Surrogate-model predictions

Q: What does surrogate HSE06 give for the O–In complex (O_i–In_Hf) in baddeleyite-type hafnia?
A: The binding energy (positive if they attract) (Fermi level at mid-gap) is -0.25 eV.

Q: What does ML-HSE06 give for the Co–Co complex (Co_i–Co_i) in silicon-I?
A: The binding energy (positive if they attract) (Co_i(+1) + Co_i(+1) → Co_i–Co_i(+2)) is -0.26 eV.

Q: What does ML-estimated HSE06 give for Ga on Sn's site next to Hf on Sn's site in alpha-SnO [P4/nmm]?
A: The binding energy (positive if they attract) (Ga_Sn(+1) + Hf_Sn(0) → Ga_Sn–Hf_Sn(+1)) is 0.03 eV.

Task: estimate the ML-estimated HSE06 result for the Mn–Mn complex (Mn_i–Mn_i) in 2H-tungsten diselenide.
Answer: binding energy (positive if they attract) (Mn_i(+1) + Mn_i(+1) → Mn_i–Mn_i(+2)) 0.47 eV

Task: estimate the ML-HSE06 result for the vacancy–Mn complex (VIn–MnIn) in cubic indium(III) oxide.
Answer: binding energy (positive if they attract) (Mn_In(0) + v_In(-2) → Mn_In–v_In(-2)) 1.14 eV

Q: What does ML-HSE06 give for the vacancy–Cu complex (VO–CuBe) in wurtzite beryllia [P63mc, hexagonal]?
A: The binding energy (positive if they attract) (Cu_Be(-1) + v_O(0) → Cu_Be–v_O(-1)) is 2.03 eV.

Q: What does ML-predicted HSE06 give for Mn on Al's site next to Sc on Al's site in wurtzite AlN [P63mc]?
A: The binding energy (positive if they attract) (Fermi level at mid-gap) is 0.07 eV.

Q: What does surrogate HSE06 give for In on La's site next to P on La's site in hexagonal La2O3 [P-3m1]?
A: The binding energy (positive if they attract) (In_La(-2) + P_La(-3) → In_La–P_La(-5)) is -0.02 eV.

Q: What does surrogate HSE06 give for Bi on C's site next to Cl on C's site in 4H-SiC [P63mc]?
A: The binding energy (positive if they attract) (Bi_C(-1) + Cl_C(-1) → Bi_C–Cl_C(-2)) is 0.32 eV.

Q: What does ML-predicted HSE06 give for the vacancy–C complex (VZn–CZn) in wurtzite zinc(II) oxide?
A: The binding energy (positive if they attract) (C_Zn(+2) + v_Zn(0) → C_Zn–v_Zn(+2)) is 1.44 eV.

Task: estimate the ML-HSE06 result for the N–Cu complex (N_i–Cu_Ga) in monoclinic gallium(III) oxide.
Answer: binding energy (positive if they attract) (Cu_Ga(0) + N_i(+1) → Cu_Ga–N_i(+1)) 1.42 eV

Task: estimate the ML-estimated HSE06 result for the Nb–C complex (NbZn–CZn) in zinc-blende ZnS.
Answer: binding energy (positive if they attract) (C_Zn(0) + Nb_Zn(+1) → C_Zn–Nb_Zn(+1)) 0.51 eV

Task: estimate the ML-estimated HSE06 result for Sb on In's site next to Sb on In's site in zinc-blende InP [F-43m].
Answer: binding energy (positive if they attract) (between neutral defects) 0.09 eV

Q: What does surrogate HSE06 give for Re on Zr's site next to Sc on Zr's site in monoclinic ZrO2 [P21/c]?
A: The binding energy (positive if they attract) (Fermi level at mid-gap) is 0.51 eV.

Q: What does surrogate HSE06 give for an interstitial vanadium atom complexed with a Mg substitutional on Ge in tetragonal germania?
A: The binding energy (positive if they attract) (Mg_Ge(-2) + vanadium_i(+3) → Mg_Ge–vanadium_i(+1)) is 3.37 eV.

Q: What does ML-estimated HSE06 give for Be on Ti's site next to Fe on Ti's site in anatase TiO2 [I41/amd]?
A: The binding energy (positive if they attract) (Be_Ti(-2) + Fe_Ti(-2) → Be_Ti–Fe_Ti(-4)) is -0.22 eV.

Q: What does estimated HSE06 give for the Cu–As complex (CuZr–AsZr) in HZO (HfZrO4) [Pc, monoclinic] (ordered mixed crystal)?
A: The binding energy (positive if they attract) (As_Zr(+1) + Cu_Zr(-2) → As_Zr–Cu_Zr(-1)) is 0.74 eV.

Task: estimate the surrogate HSE06 result for the Sb–Al complex (SbGa–AlGa) in zinc-blende gallium(III) arsenide [F-43m, cubic].
Answer: binding energy (positive if they attract) (Al_Ga(0) + Sb_Ga(+2) → Al_Ga–Sb_Ga(+2)) -0.02 eV

Task: estimate the surrogate HSE06 result for the Ni–Co complex (Ni_i–Co_i) in carbon (C) [Fd-3m, cubic].
Answer: binding energy (positive if they attract) (between neutral defects) 1.67 eV

Task: estimate the estimated HSE06 result for the Si–P complex (SiGa–PIn) in IGZO (InGaZnO4) [P2/m, monoclinic] (ordered mixed crystal).
Answer: binding energy (positive if they attract) (Fermi level at the valence band's top) -0.27 eV

Q: What does surrogate HSE06 give for the vacancy–Ni complex (VN–NiGa) in wurtzite gallium(III) nitride [P63mc, hexagonal]?
A: The binding energy (positive if they attract) (Fermi level at the conduction band's bottom) is 1.11 eV.

Q: What does surrogate HSE06 give for the Se–P complex (SeAs–PAs) in cubic boron arsenide [F-43m, cubic]?
A: The binding energy (positive if they attract) (P_As(0) + Se_As(+1) → P_As–Se_As(+1)) is -0.01 eV.

Task: estimate the ML-HSE06 result for the Li–C complex (Li_i–C_Y) in cubic yttria [Ia-3, cubic].
Answer: binding energy (positive if they attract) (C_Y(+1) + Li_i(+1) → C_Y–Li_i(+2)) 0.63 eV

Task: estimate the surrogate HSE06 result for Nb on Al's site next to interstitial Cu in α-Al2O3 [R-3c].
Answer: binding energy (positive if they attract) (Nb_Al(+1) + Cu_i(+1) → Nb_Al–Cu_i(+2)) 0.09 eV